Crystal, Functional, Remark, Electron barrier [eV]
film of TiB₂ on Ge(111), ML-r2SCAN with HSE06 band edges, this method failed a lab check, 0.62
film of Ta₅Sb₄ on Si(111), ML-r2SCAN with HSE06 band edges, this method failed a lab check, 0.48
film of MoIr₃ on AlGaSb₂(110), ML-r2SCAN with HSE06 band edges, this method failed a lab check, 0.38
film of Nb₅Si₃ on SiGe(110), ML-r2SCAN with HSE06 band edges, this method failed a lab check, 0.58
PdPb2 on AlGaAs2(001), ML-r2SCAN with HSE06 band edges, this method failed a lab check, 1.09
Ga on c-BN(001), ML-r2SCAN with HSE06 band edges, this method failed a lab check, 3.12
TiRu on ZnS(110), ML-r2SCAN with HSE06 band edges, this method failed a lab check, 1.07
film of ScRu on β-Ga₂O₃(001), ML-r2SCAN with HSE06 band edges, this method failed a lab check, -0.15
film of EuSi₂ on AlGaN₂(10-10), ML-r2SCAN with HSE06 band edges, this method failed a lab check, 1.51
film of BaSi₆ on AlSb(001), ML-r2SCAN with HSE06 band edges, this method failed a lab check, 0.84
film of YSn₃ on β-Ga₂O₃(001), ML-r2SCAN with HSE06 band edges, this method failed a lab check, 0.10
Ni3B on ZnTe(110), ML-r2SCAN with HSE06 band edges, this method failed a lab check, 1.03
ZrMo2 on c-BN(110), ML-r2SCAN with HSE06 band edges, this method failed a lab check, 3.13
AuZn on AlN(000-1), ML-r2SCAN with HSE06 band edges, this method failed a lab check, 3.34
film of La₃Se₄ on 4H-SiC(0001), ML-r2SCAN with HSE06 band edges, this method failed a lab check, 0.68
Sc5Sn3 on In2AsP(001), ML-r2SCAN with HSE06 band edges, this method failed a lab check, -0.20
film of Pd on 6H-SiC(0001), ML-r2SCAN with HSE06 band edges, this method failed a lab check, 1.47
film of Nb₃Au on GaN(000-1), ML-r2SCAN with HSE06 band edges, this method failed a lab check, 0.91
film of Ti on 3C-SiC(001), ML-r2SCAN with HSE06 band edges, this method failed a lab check, 0.12
film of Os on AlN(0001), ML-r2SCAN with HSE06 band edges, this method failed a lab check, 3.40
RhBi on AlGaN2(000-1), ML-r2SCAN with HSE06 band edges, this method failed a lab check, 2.94
"film of PdGa on Si(110), with segregated Ge", ML-r2SCAN with HSE06 band edges, this method failed a lab check, 0.59
film of W₂B on BP(001), ML-r2SCAN with HSE06 band edges, this method failed a lab check, 1.16
film of ScCo₂ on BP(001), ML-r2SCAN with HSE06 band edges, this method failed a lab check, 0.88